formula	functional	remark	ideal work of separation with unrelaxed surfaces [J/m2]
CrTi gate on a-ZrO2	ML-r2SCAN	a learned potential made the glass	4.21
Fe3Au gate on a-HfSiO4, interfacial oxygen 4.5 nm⁻²	ML-r2SCAN	a learned potential made the glass	1.43
crystalline NbZrC2 gate on a-HfO2	ML-r2SCAN	a learned potential made the glass	1.71
Pt3Os gate on a-HfO2	ML-r2SCAN	a learned potential made the glass	1.60
crystalline HfAlN2 on amorphous SiO2	ML-r2SCAN	a learned potential made the glass	2.03
crystalline PtW gate on a-SiO2	ML-r2SCAN	a learned potential made the glass	1.29
crystalline Zr3Hf on amorphous SiO2	ML-r2SCAN	a learned potential made the glass	3.32
crystalline Ru3Ti gate on a-ZrO2	ML-r2SCAN	a learned potential made the glass	3.15
AgCa gate on a-HfO2, interfacial oxygen 4.5 nm⁻²	ML-r2SCAN	a learned potential made the glass	3.15
crystalline Zr3TaN4 gate on a-Al2O3	ML-r2SCAN	a learned potential made the glass	0.90
largely disordered Ni3Sr gate on a-HfSiO4, interfacial oxygen 7 nm⁻²	ML-r2SCAN	a learned potential made the glass	2.19
Ir3Sc on amorphous ZrO2	ML-r2SCAN	a learned potential made the glass	3.50